# Estimates from a network trained on simulations for materials that may not exist

With ML-r²SCAN, we obtain for La4Al2CoAg2 (Pmm2) a compression modulus of 50.7 GPa.